| Formula | Symmetry | Case | Theory | Remark | Result |
|---|---|---|---|---|---|
| SrLa3Zn3Rh4Au | F-43m | - | ML-r2SCAN | - | E_f -0.58 eV per atom |
| Y2Sb2SeBr2O8 | P-3 | (0001) surface | ML-r²SCAN+D4 | - | ionization potential (IP) 6.83 eV |
| TbZn2Ir | Cmcm | - | ML-r2SCAN | - | E_f -0.61 eV per atom |
| glassy HfAlON (38.2 at.% Hf, 2 at.% Al, 20.3 at.% O and 39.4 at.% N) | - | - | ML-r²SCAN+rVV10 | a learned potential made the glass | elastic modulus 170 GPa |
| glassy Zr-Si-Te-O (cation ratio Zr:Si:Te = 48:40:12) | - | - | ML-r2SCAN | a learned potential made the glass | static dielectric constant ε_0 11.9 |
| Sc2MgZn3 | P4/mmm | - | ML-r2SCAN | - | incompressibility 72 GPa |
| Ba2MnZrS6 | P2_1/c | - | ML-r2SCAN | - | E_f -1.78 eV per atom |
| Na2TlScBr6 | R3 | - | ML-HSE06 | - | estimated band gap E_g 4.03 eV |
| SbRh on amorphous Al2O3 | - | - | ML-r2SCAN | a learned potential made the glass; this method failed a lab check | effective workfunction Φ_eff 4.78 eV |
| glassy zinc silicon tungsten gallium oxide (Si/(Zn+Si+W+Ga) = 0.28, W/(Zn+Si+W+Ga) = 0.19, Ga/(Zn+Si+W+Ga) = 0.12) | - | - | ML-r²SCAN+rVV10 | a learned potential made the glass | density 4.74 g/cm³ |
| Li in the Pt matrix (T = 900 K) | - | - | ML-r2SCAN | - | Gibbs free energy of grain boundary segregation 0.04 eV |
| Li2In3SbO8 | R-3m | evaluated at temperature T = 300 K | ML-r2SCAN | - | isotopically pure lattice thermal conductivity 10.5 W m-1 K-1 |